Machine-learning estimates, not calculations

| Crystal | Symmetry | Case | Theory | Binding energy (positive if they attract) (Al_Si(-1) + Mn_i(+1) → Al_Si–Mn_i(0)) [eV] |
|---|---|---|---|---|
| 4H-SiC | P63mc | Al on Si's site next to interstitial Mn | surrogate HSE | 0.88 |